Estimated by a model fitted to DFT

At the estimated r2SCAN+rVV10 level, the Mo(110)/sinoite-structured Si2N2O(010) interface (remark: this method failed its lab check) shows an interface separation energy of 2.68 J m-2. At the estimated r2SCAN+rVV10 level, ZnTiO3(0001)/InS(010) shows a work of separation per unit area of 0.44 J m-2. At the estimated r2SCAN+rVV10 level, Ir2Si(010)/Y2BiO2(001) shows a work of separation per unit area of 3.33 J m-2. At the estimated r2SCAN+rVV10 level, Pd3Sn(111)/AlPO4(0001) (remark: this method failed a lab check: work of separation) shows a work of separation per unit area of 1.17 J m-2. At the estimated r2SCAN+rVV10 level, Cu2GeTe3(010)/Ga(111) shows a work of separation per unit area of 0.86 J m-2. At the estimated r2SCAN+rVV10 level, P-62m TaN(11-20) on Pm-3m MgPd(100) shows a work of separation per unit area of 2.61 J m-2. According to estimated r2SCAN+rVV10, Al(111) on LaScO3(100) (orthorhombic perovskite structure) (remark: this method failed a lab check: a work of adhesion's change between two substrates) has an interface separation energy of 1.27 J m-2. According to estimated r2SCAN+rVV10, P6222 TaGe2(10-10) on C2/c LaNbO4(110) (remark: this method failed a lab check: work of separation) has a work of separation per unit area of 1.56 J m-2. At the estimated r2SCAN+rVV10 level, Cu3Al(001)/Ag3Sn(100) shows a work of separation per unit area of 2.23 J m-2. According to estimated r2SCAN+rVV10, P63/mmc Zr(0001) on R-3m Ca2Pt3O8(0001) (remark: this method failed a lab check: work of separation) has a work of separation per unit area of 7.03 J m-2. According to estimated r2SCAN+rVV10, Fe3O4(110)/AlO2H(100) (remark: this method failed a lab check: work of separation) has a work of separation per unit area of 1.72 J m-2. At the estimated r2SCAN+rVV10 level, Rh(001) on NaTaO3(010) (orthorhombic perovskite structure) (remark: this method failed a lab check: a work of adhesion's change between two substrates) shows an interface separation energy of 0.89 J m-2.